# Surrogate-model predictions for possibly hypothetical materials (not simulated directly)

According to ML-r2SCAN, La2AlRu2 (R3m) has a total solar absorptance of an opaque surface of 42.4 %.
At the ML-r²SCAN+rVV10 level, Rb8AlCd2As5 (P212121) shows a predicted direct-gap volume deformation potential a_V of -2.50 eV.
According to ML-r2SCAN, LaNi2Cl7 (No. 92) has an average LO phonon energy of 26.9 meV.
At the ML-HSE06 level, LaNiUO6 (P-31c) shows a predicted smallest valence-to-conduction band separation at the same k-point of 2.86 eV.
According to ML-r²SCAN+rVV10, the Pt(111) (Fm-3m)/MoN(10-10) (P6_3mc) interface has a Φ(film) − Φ(substrate) of 1.46 eV.
According to ML-r2SCAN, orthorhombic Cu2MnGeSe4 has a v_l of 4.28 km/s.
At the ML-r2SCAN level, Ag2InAl (No. 4) shows an E_coh per atom of 2.97 eV atom⁻¹.
According to ML-HSE06, CaY4Si5O17 (No. 147) has a volume of 12.7 Å³ per atom.
At the ML-r²SCAN+rVV10 level, the Co3O4(110) (Fd-3m)/KBr(100) (Fm-3m) interface shows a potential step due to the interface dipole of 1.15 eV.
At the ML-r²SCAN+rVV10 level, La6Bi2As3Te (No. 12) shows a Re(ε) at 633 nm of 9.3.
According to ML-r2SCAN, MgScNSe (R3m) has an electronic polarizability of 9.9 Å³ per formula unit.
According to ML-r²SCAN+rVV10 shifted to the HSE06 gap, AuVF6 (P-1) has a long-wavelength birefringence of 0.29.